# Output of a DFT surrogate for real and hypothetical materials

With ML-HSE06 hybrid DFT, we obtain for Cs₅Ca₂Fe₅Cu₃F₃₀ (Cc) a predicted energy band gap of 4.3 eV.